## N2 Ni21 Tl6 (Fm-3m, cubic)
ML-r2SCAN results
remark: probably metallic, and in good metals electrons carry most of the heat
minimum lattice contribution to the thermal conductivity: 0.92 W/m-K

## C2 Ga1 N7 Sr6 (P2_12_12, orthorhombic)
ML-r2SCAN results
minimum lattice contribution to the thermal conductivity: 0.829 W/m-K

## Al1 Cu1 Sc1 (P-62m, hexagonal)
ML-r2SCAN results
remark: probably metallic, and in good metals electrons carry most of the heat
minimum lattice contribution to the thermal conductivity: 1.14 W/m-K

## Rh2 Zn1 Zr1 (Pmmn, orthorhombic)
ML-r2SCAN results
remark: probably metallic, and in good metals electrons carry most of the heat
minimum lattice contribution to the thermal conductivity: 0.92 W/m-K

## Mn1 Pd4 Ta1 (P4/mmm, tetragonal)
ML-r2SCAN results
remark: probably metallic, and in good metals electrons carry most of the heat
minimum lattice contribution to the thermal conductivity: 0.804 W/m-K

## As2 Ba1 Ga2 (Pnma, orthorhombic)
ML-r2SCAN+rVV10 results
minimum lattice contribution to the thermal conductivity: 0.607 W/m-K

## Ba2 Ir3 Mg6 Pd3 Sr4 (Pmm2, orthorhombic)
ML-r2SCAN results
remark: probably metallic, and in good metals electrons carry most of the heat
minimum lattice contribution to the thermal conductivity: 0.474 W/m-K

## As1 Mg1 Se4 Sn1 (Imma, orthorhombic)
ML-r2SCAN results
remark: probably metallic, and in good metals electrons carry most of the heat
minimum lattice contribution to the thermal conductivity: 0.506 W/m-K